These notes report only estimates from a machine-learned model of what the named methods would give, not calculations or measurements. Some random noise has been added.

The ML-r2SCAN solute segregation energy (energy with the dopant at its preferred interface site less that with it in the semiconductor) for the NbPt2/Si(110) heterointerface hosting the titanium interstitial (remark: an idealized interface) is -1.65 eV.
The table lists the ML-HSE06 binding energy for neutral pair from neutral constituents (energy released on pairing) for C_Cd-N_i in CdTe as 4.38 eV.
We report the ML-r2SCAN+rVV10 relaxed work of adhesion for the Cu(111)/corundum-structured In2O3(01-12) stack with hydrogen at 13.4 atoms per nm² between the layers (remark: this method failed a lab check: a work of adhesion's change between two substrates) as 1.0 J/m^2.
ML-r2SCAN | the Cr(110)/NiGe(210) boundary decorated with a sheet density of 1.3e15 chlorine atoms per cm² (remark: not checked against measurements) | relaxed adhesion energy (work per area to split the interface, minimized over which surface keeps the impurity) | 0.5 J/m^2
Q: What is the ML-r2SCAN+rVV10 relaxed work of adhesion for the Ta(110)/AlN(11-20) junction incorporating 13.1 atoms/nm² of oxygen (remark: this method failed its lab check)? A: about 1.76 J/m^2.
With the ML-HSE06 functional, the complex binding energy (neutral pair from neutral constituents, positive means attraction) for the H-vacancy pair (H_Te–V_Te) in CdTe works out to about 1.1 eV.
Based on ML-r2SCAN, the work of separation (relaxed, with the impurity staying on whichever surface gives the lower energy) for the Rh(001)/B-ended NbB2(0001) boundary decorated with 6.0e14 atoms/cm² of chromium (remark: not checked against measurements) is estimated at about 3.6 J/m^2.
For the Mn_i defect located at the Si(111)/V3Ge boundary (remark: an idealized interface), ML-r2SCAN gives the energy of segregation (dopant at the optimal interface site minus dopant in the semiconductor) as -3.6 eV.
Q: What is the ML-HSE06 trap binding energy (last interstitial only, all species neutral, positive if trapped) for the complex formed when an extra oxygen atom between lattice sites joins the Zn3V cluster in diamond-cubic Ge (Fd-3m)? A: 2.45 eV.
